Crystal; Symmetry; Case; Functional; Remark; Result
Au; Fm-3m; dilute Al solute; ML-r²SCAN; -; solution energy E_sol (elemental solute reference) -0.82 eV
Cu₂TiSe₃; C2/m, No. 12; bromine at the selenium position; ML-r2SCAN with HSE06 band edges; further charges may be stable; acceptor ionization energy (0/1−) 0.93 eV
sodium yttrium sulfide (0001) surface; R3̄m, No. 166; -; ML-r²SCAN; -; VBM depth below vacuum 3.57 eV
SrSc₂S₄; I4̄2d, No. 122; -; ML-r²SCAN; -; formation energy per atom -2.16 eV per atom
RbBr(100) grown on NiSi(001); -; -; ML-r2SCAN+rVV10; this method failed a lab check; interfacial work of separation 0.43 J m⁻²
CaYb₄Si₅O₁₇; P2₁/m, No. 11; -; ML-r²SCAN; -; effective mass of a hole (m*_h) 16.9 m_0
Be₅Ge₃O₁₁; P1̄, No. 2; oxygen self-interstitial; ML-r2SCAN with HSE06 band edges; further charges may be stable; acceptor ionization energy (0/1−) 3.03 eV
K₂LaSb₃O₁₀; Pnn2, No. 34; -; ML-r²SCAN; -; shear modulus 64 GPa
LiMo₂V₃O₈; R3̄m, No. 166; neutral missing oxygen atom, O-rich chemical potentials; ML-r2SCAN+U; -; ΔE_f 5.38 eV
TiCr₂Ir₃ (112) surface; P4₂/mcm, No. 132; -; ML-r²SCAN; -; workfunction 4.57 eV
YAuZn; P6̄2m, No. 189; -; ML-r²SCAN; -; estimated band gap 0.00 eV
RbAlTlIBr₃; P1̄, No. 2; -; ML-r2SCAN+rVV10; -; formation energy per atom -1.25 eV per atom
Zr₉Nb₁₀Au₆N₁₄; P4̄2m, No. 111; -; ML-r²SCAN; -; formation energy per atom -1.30 eV per atom
CdGeAsP; Cc, No. 9; antimony at the germanium position; ML-r2SCAN with HSE06 band edges; further charges may be stable; donor level (1+/0) above E_v 1.03 eV
FeNi on GaN(10-10); -; -; ML-r2SCAN with HSE06 band edges; this method failed a lab check; n-type barrier height 1.18 eV
Ca₃YV₂Au₂O₁₁; C2/c, No. 15; -; ML-PBEsol+U; without LO-TO splitting; maximum zone-center phonon frequency (no LO-TO splitting) 868 cm^-1